Ca<sub>3</sub>Nb<sub>6</sub>S<sub>11</sub> (space group #164), (01-11) surface plane, from the bulk band edges by ML-HSE -> electron affinity 3.18 eV
Bi<sub>14</sub>MoO<sub>24</sub> (space group #1), (112) surface plane, from the bulk band edges by ML-HSE -> electron affinity 2.29 eV
betaII-Li<sub>2</sub>MnSiO<sub>4</sub>, (010) surface plane, from the bulk band edges by ML-r2SCAN+U -> electron affinity 1.29 eV
Al<sub>3</sub>In<sub>4</sub>Ni<sub>2</sub>F<sub>15</sub> (space group #9), (010) surface plane, from the bulk band edges by ML-r2SCAN+rVV10 -> electron affinity 3.42 eV
Tl2Cu2P2Se6 (space group C2/m), (110) surface, from the bulk band edges by ML-HSE -> electron affinity 3.86 eV
Li<sub>4</sub>Al<sub>3</sub>Ge<sub>3</sub>O<sub>12</sub>F (space group #218), (110) surface plane, from the bulk band edges by ML-HSE -> electron affinity 2.54 eV
BiIn2AlS6 (space group P21/m), (010) surface, from the bulk band edges by ML-r2SCAN+rVV10 -> electron affinity 4.26 eV
InBAs<sub>2</sub> (space group #115), (100) surface plane, from the bulk band edges by ML-HSE -> electron affinity 3.98 eV
Li<sub>2</sub>MgTiO<sub>4</sub> (space group #10), (001) surface plane, from the bulk band edges by ML-HSE -> electron affinity 0.72 eV
NaFeZr<sub>2</sub>F<sub>11</sub> (space group #12), (11-1) surface plane, from the bulk band edges by ML-HSE -> electron affinity 2.66 eV
LaLiOSe (space group #14), (010) surface plane, from the bulk band edges by ML-r²SCAN -> electron affinity 1.91 eV
AlO(OH) (space group #11), (001) surface plane, from the bulk band edges by ML-HSE -> electron affinity -0.42 eV
Be<sub>7</sub>Zn<sub>8</sub>TeSe<sub>14</sub> (space group #70), (111) surface plane, from the bulk band edges by ML-r²SCAN -> electron affinity 3.39 eV
Ba<sub>3</sub>CdNb<sub>2</sub>O<sub>9</sub> (space group #164), (10-11) surface plane, from the bulk band edges by ML-r²SCAN -> electron affinity 1.88 eV
GeP<sub>2</sub> (space group #62), (001) surface plane, from the bulk band edges by ML-r2SCAN+rVV10 -> electron affinity 4.35 eV
Ba<sub>2</sub>Ge<sub>7</sub>O<sub>16</sub> (space group #117), (201) surface plane, from the bulk band edges by ML-HSE -> electron affinity 3.09 eV
AlAs (space group #216), (110) surface plane, from the bulk band edges by ML-r2SCAN+rVV10 -> electron affinity 3.83 eV
Na4CdI6 (space group R-3c), (10-11) surface, from the bulk band edges by ML-r2SCAN+rVV10 -> electron affinity 3.05 eV
MnHg(BO<sub>3</sub>)<sub>2</sub> (space group #2), (001) surface plane, from the bulk band edges by ML-HSE -> electron affinity 4.93 eV
Sm<sub>3</sub>VSi<sub>3</sub>W<sub>2</sub>O<sub>19</sub> (space group #85), (001) surface plane, from the bulk band edges by ML-HSE (remark: 4f levels left out) -> electron affinity 4.17 eV
NiGa2O4 (space group P42/mbc), (201) surface, from the bulk band edges by ML-HSE -> electron affinity 3.54 eV
Cr<sub>2</sub>GeO<sub>5</sub> (space group #59), (001) surface plane, from the bulk band edges by ML-r2SCAN+U -> electron affinity 3.74 eV
GaY<sub>15</sub>O<sub>24</sub> (space group #5), (110) surface plane, from the bulk band edges by ML-HSE -> electron affinity 0.49 eV
BaLi<sub>4</sub>Te<sub>3</sub> (space group #123), (102) surface plane, from the bulk band edges by ML-r2SCAN+rVV10 -> electron affinity 2.57 eV